Calculated results with some random noise added

When a single C atom replacing O as a nearest neighbour of Mg on the Ga sublattice in beta-Ga2O3 (C2/m) is calculated with approximate HSE06 (remark: C_O–Mg_Ga(+5) has rearranged away from the named sites; C_O–Mg_Ga(+5) may not be converged; the host may rearrange around C_O–Mg_Ga(+3); the host may rearrange around C_O–Mg_Ga(+5)), the +5/+3 level relative to the VBM is 2.09 eV.